Estimates for ideal, clean interfaces

At the surrogate r²SCAN+rVV10 level, P-3m1 Er2O2Se(0001) on F-43m BP(111)B shows a work of separation W_sep of 1.15 J m-2.

According to surrogate r²SCAN+rVV10, monoclinic MoTe2(001) on top of orthorhombic Cr3C(001) has a work of separation W_sep of 2.07 J m-2.